tetragonal Sc₇Ti₄Ni₄B₄N₁₀ [P4/mmm] was studied in ML-r2SCAN meta-GGA, where its predicted E_gap equals 0.0 eV.